Estimated by a model fitted to DFT

compound	theory	remark	work per unit area to separate the interface into two free surfaces [J/m2]
Li(110) [Im-3m] grown on InP(110) [F-43m]	ML-estimated r2SCAN+rVV10	this method failed a lab check: work of separation	1.7
F-43m CuBr(110) on F-43m InP(110)	ML-estimated r2SCAN+rVV10	-	1